Compound & Symmetry & Method & Im ε_inter at ħω = 5 eV \\
\hline
Lu3Au2In9 & Immm & ML-r2SCAN & 5.05 \\